Estimates, from a fitted model

Each compound, then its ML-estimated Debye temperature Θ_D [K]
Ga1 Lu1 Tc2 | 290
La1 P2 Si2 | 390
LaZnCu | 200
Rh2 Si1 Y1 | 370
Br1 Pt4 Si12 | 340
Ge2 Mn2 Nb1 | 420
B9 K4 S9 | 300
Li0.88Nb3O1.08N2.92 | 460
Fe1 Ni1 Si2 | 580
RuC2 | 730
C1 Hf1 Mg1 Zr1 | 360
Hf4Pb | 200
Co2 Cu1 | 410
Lu2 Te3 | 180
Gd3 Sb5 Zr1 | 230
As1 F1 Sr1 Zn1 [P4/nmm] | 320
NaHo0.99Er0.01W2O8 | 330
S2 Sn1 Sr1 | 240
Lu0.79Sc0.21MnP | 350
Au0.91Ga0.09 | 140
Fe0.8Au0.2 | 310
As24 Au3 Ru8 Sn1 | 370
CrAs2 | 430
Mn3Si0.6Ge0.4 | 450